Formula; Symmetry; Method; Optical absorption coefficient for vertical transitions at a wavelength of 589 nm [per μm]
RbSmSe2; #166; ML-r2SCAN+rVV10 shifted to the HSE06 gap; 0.0
caesium carbonate (Cs2CO3); #14; ML-r2SCAN shifted to the HSE06 gap; 0.0
Sc2InBr3Cl4; #174; ML-r2SCAN+rVV10 shifted to the HSE06 gap; 0.0
Na2ThSbSe4; #10; ML-r2SCAN+rVV10 shifted to the HSE06 gap; 3.1
K3BiSc2Te6; #4; ML-r2SCAN+rVV10 shifted to the HSE06 gap; 0.2
Ca6As2PN; Cm; ML-r2SCAN+rVV10 shifted to the HSE06 gap; 0.7
RbTlCl3; #148; ML-r2SCAN+rVV10 shifted to the HSE06 gap; 0.0
K4Ce3NpS8; #166; ML-r2SCAN+rVV10 shifted to the HSE06 gap; 0.2
CuV3(PO4)4; #6; ML-r2SCAN+U shifted to the HSE06 gap; 8.4
K2CuHCl6; #14; ML-r2SCAN+rVV10 shifted to the HSE06 gap; 9.4
potassium orthostannate (K4SnO4); #2; ML-r2SCAN shifted to the HSE06 gap; 0.0
N6H12CaCoO12; #49; ML-r2SCAN+U+rVV10 shifted to the HSE06 gap; 0.0
terbium orthotantalate (TbTaO4); #13; ML-r2SCAN shifted to the HSE06 gap; 0.0
Cs2Sr(O2)2; I-42d; ML-r2SCAN shifted to the HSE06 gap; 0.0
LiLuSi2O6; #15; ML-r2SCAN shifted to the HSE06 gap; 0.0
Cs2SrGeTe4; #121; ML-r2SCAN+rVV10 shifted to the HSE06 gap; 0.4